Machine-learning estimates, not calculations

Q: What does ML-predicted r2SCAN+rVV10 give for Cmcm ScGe2(021) on P63/mmc MoS2(0001) (remark: this method failed a lab check: work of separation)?
A: The interfacial work of separation is 0.4 J/m^2.

Q: What does ML-predicted r2SCAN+rVV10 give for the cubic Pt(100)/tetragonal SrHCl(001) interface (remark: this method failed a lab check: work of separation)?
A: The interfacial work of separation is 0.8 J/m^2.